# Values estimated by a neural network for known or invented materials

Task: estimate the ML-r²SCAN+rVV10 with HSE06 band edges result for a Re(0001) coating on cubic perovskite-structured KTaO3(110).
Answer: electron barrier -0.2 eV

Task: estimate the ML-r²SCAN+rVV10 with HSE06 band edges result for a Rh(001) coating on M′-fergusonite-structured YTaO4(−111).
Answer: electron barrier 2.3 eV

Task: estimate the ML-r²SCAN+rVV10 with HSE06 band edges result for a Zn(0001) coating on B-type pentoxide-structured Nb2O5(111).
Answer: electron barrier 0.5 eV

Q: What does ML-r²SCAN+rVV10 with HSE06 band edges give for Cu3Au(111) on Sc2Si2O7(110) (thortveitite structure)?
A: The electron barrier is 2.1 eV.

Task: estimate the ML-r²SCAN+rVV10 with HSE06 band edges result for Ba(110) on Zr-ended SrZrO3(101) (orthorhombic perovskite structure).
Answer: electron barrier 0.3 eV

Task: estimate the ML-r²SCAN+rVV10 with HSE06 band edges result for a Fe(110) coating on Hf-ended orthorhombic perovskite-structured SrHfO3(010).
Answer: electron barrier 2.3 eV

Q: What does ML-r²SCAN+rVV10 with HSE06 band edges give for TiAl(101) on HfO2(100) (polar orthorhombic hafnia structure)?
A: The electron barrier is 1.6 eV.

Q: What does ML-r²SCAN+rVV10 with HSE06 band edges give for a Ta(110) coating on spinel-structured ZnAl2O4(001)?
A: The electron barrier is 1.9 eV.

Q: What does ML-r²SCAN+rVV10 with HSE06 band edges give for Pt(001) on WO3(001) (monoclinic tungsten trioxide structure)?
A: The electron barrier is 0.3 eV.

Task: estimate the ML-r²SCAN+rVV10 with HSE06 band edges result for a CuZn(110) coating on fluorite-structured SrF2(110).
Answer: electron barrier 3.9 eV

Task: estimate the ML-r²SCAN+rVV10 with HSE06 band edges result for Re(0001) on LaGaO3(120) (orthorhombic perovskite structure).
Answer: electron barrier 2.3 eV

Q: What does ML-r²SCAN+rVV10 with HSE06 band edges give for NiAl(110) on BaO(110) (rock salt structure)?
A: The electron barrier is 0.3 eV.